The following values are all machine-learning estimates of the named functional's results, rather than calculations or measurements. Some random noise has been added.

Density functional theory with ML-predicted HSE06 puts the pair binding energy (neutral charge states, negative if unbound) for a defect pair in SiGe, ordered as zinc blende (the real alloy is random) with an extra Fe atom between lattice sites next to S occupying one Ge site at about 1.7 eV.
The ML-predicted HSE06 data give the binding energy of the added interstitial for the complex formed when the Mn interstitial joins the dopant-decorated vacancy B3V in silicon (remark: all defects neutral) as 3.01 eV.
For the first-neighbour pair formed by an interstitial S atom and an extra Na atom between lattice sites in Si (Fd-3m), we find the ML-predicted HSE06 association energy (energy released on pairing, with all species neutral) to be 0.99 eV.
Q: What is the ML-predicted HSE06 pairing energy (isolated neutral defects minus neutral pair, positive if bound) for one Fe atom in place of a host Si atom and interstitial Co in adjacent positions in the SiGe lattice? A: 1.6 eV.
The ML-predicted HSE06 functional places the incremental interstitial binding energy for the BeV cluster in Ge with an extra W atom between lattice sites attached (remark: all defects neutral) at about 3.2 eV.
With exchange and correlation described by ML-predicted HSE06, the trapping energy (energy released when the neutral cluster binds one more neutral interstitial) for the Cl interstitial held at the Te4V complex in silicon is 0.74 eV.
The association energy (energy released on pairing, with all species neutral) obtained with ML-predicted HSE06 for La on the Si sublattice and one Cl atom in an interstitial position side by side in Si (Fd-3m) is 2.3 eV.
This section concerns N occupying one Si site and As substituting for Ge on neighbouring sites in SiGe, whose defect binding energy (pair and separate parts all uncharged, positive means bound) in ML-predicted HSE06 is about 1.2 eV.
ML-predicted HSE06 | the S_i defect paired with Sb at a site normally held by Si at nearest-neighbour distance in SiGe, ordered as zinc blende (the real alloy is random) | neutral binding energy (referenced to the two isolated neutral defects, positive if pairing is favoured) | 0.98 eV
In ML-predicted HSE06, the pair binding energy (energy of the isolated neutral defects minus that of the neutral pair) associated with substitutional vanadium on the Ge site paired with As occupying one Ge site at nearest-neighbour distance in SiGe (F-43m) is 0.76 eV.
Note on the nearest-neighbour pair of substitutional Bi and Sn at a site normally held by Ge in Ge: pairing energy (isolated neutral defects minus neutral pair, positive if bound) with ML-predicted HSE06 is about 0.31 eV.
For Si with Cl substituting for Si sitting right next to a substitutional Al atom, ML-predicted HSE06 gives the defect-pair binding energy (all species neutral, positive for attraction) as about 2.1 eV.
The neutral-pair binding energy (positive when the pair is more stable than its separate neutral parts) that ML-predicted HSE06 assigns to a substitutional Zr atom adjacent to a single Ga atom replacing Ge in germanium is about -0.04 eV.
Estimated interstitial binding energy (relative to the existing neutral cluster and a distant neutral interstitial, positive if bound) for Co at an interstitial site attached to the dopant-decorated vacancy Sn3V in Ge (Fd-3m) (ML-predicted HSE06): about 2.61 eV.
With ML-predicted HSE06, the pair binding energy for Sb on the Ge sublattice directly beside a single B atom replacing Ge in SiGe (remark: all defects neutral) is 1.3 eV.
Note on Si (Fd-3m) containing the Zr_Si substitutional defect and Nb occupying one Si site as nearest neighbours: pairing energy (isolated neutral defects minus neutral pair, positive if bound) with ML-predicted HSE06 is 2.06 eV.
With the ML-predicted HSE06 functional, the pair dissociation energy (energy needed to split the neutral pair into isolated neutral defects) for La on the Si sublattice and one Re atom in place of a host Si atom side by side in SiGe (F-43m) works out to about 1.11 eV.
This section concerns a complex of La on the Ge sublattice and a single vanadium interstitial at nearest-neighbour separation in SiGe, whose binding energy (cost of moving the two defects far apart, all species neutral) in ML-predicted HSE06 is 2.12 eV.
